# Machine-learning estimates for real and hypothetical materials (not simulated directly)

With ML-r2SCAN, we obtain for V13GaFe4Co2 (space group Pm) a modulus of rigidity of 96 GPa.

Calculations on the interface between Rh (111) and corundum-structured Ga2O3 (11−20) with ML-r2SCAN+rVV10 (remark: this method failed a lab check) yield an interface separation energy of 1.73 J/m².

With ML-r2SCAN, we obtain for CuAuGa2 (space group P-1, no. 2) an intrinsic resistivity at 300 K of 13.2 micro-ohm cm.

Calculations on the (100) surface of HfTe3Se11S (space group P1) with ML-r2SCAN+rVV10 yield a surface energy per unit area of 0.20 J/m².

Calculations on the interface between Ag (001) and Mg-terminated KMgF3 (001) with ML-r2SCAN+rVV10 (remark: this method failed a lab check) yield an interface separation energy of 0.47 J/m².

With ML-r2SCAN, we obtain for Zn12InZrTi4O7N11 (space group Pc, no. 7) a bulk elastic modulus of 150 GPa.

Calculations on CaIrSn (space group Pnma, no. 62) with ML-r2SCAN (remark: without LO-TO splitting) yield a highest-frequency Γ mode without LO–TO splitting of 222 cm^-1.

Calculations on glassy Fe–Ta–B–C (66 at.% Fe, 8 at.% Ta, 19 at.% B and 7 at.% C) with ML-r2SCAN (remark: a learned potential made the glass) yield a formation energy E_f of 0.06 eV/atom.